Values estimated by a neural network (not first-principles results)

With ML-r²SCAN+rVV10, we obtain for amorphous In-Si-Sn-O (cation ratio In:Si:Sn = 77:16:7) (remark: a learned potential made the glass) a volumetric mass density of 6.19 g/cc.
With ML-r²SCAN+rVV10, we obtain for amorphous barium zirconium oxide (Ba$_{0.53}$Zr$_{0.47}$O$_{1.47}$) (remark: a learned potential made the glass) a volumetric mass density of 5.28 g/cc.
Calculations on amorphous Si$_{35.3}$Ba$_{1.5}$O$_{45.5}$N$_{17.7}$ with ML-r²SCAN+rVV10 (remark: a learned potential made the glass) yield a volumetric mass density of 2.65 g/cc.
With ML-r²SCAN+rVV10, we obtain for amorphous lanthanum aluminum hafnium strontium oxide (La$_{0.39}$Al$_{0.26}$Hf$_{0.2}$Sr$_{0.15}$O$_{1.525}$) (remark: a learned potential made the glass) a volumetric mass density of 5.93 g/cc.
With ML-r²SCAN+rVV10, we obtain for amorphous niobium hafnium aluminum oxide (Nb$_{0.42}$Hf$_{0.31}$Al$_{0.27}$O$_{2.075}$) (remark: a learned potential made the glass) a volumetric mass density of 5.71 g/cc.
Calculations on amorphous Ti$_{34.1}$Al$_{8.5}$O$_{10.3}$N$_{47.1}$ with ML-r²SCAN+rVV10 (remark: a learned potential made the glass) yield a volumetric mass density of 4.04 g/cc.
Calculations on Fe-Co-Zr glass (38 at.% Co and 13 at.% Zr, balance Fe) with ML-r2SCAN (remark: a learned potential made the glass) yield a volumetric mass density of 7.91 g/cc.
Calculations on amorphous tin zinc germanium oxide (Sn$_{0.63}$Zn$_{0.21}$Ge$_{0.16}$O$_{1.79}$) with ML-r²SCAN+rVV10 (remark: a learned potential made the glass) yield a volumetric mass density of 6.11 g/cc.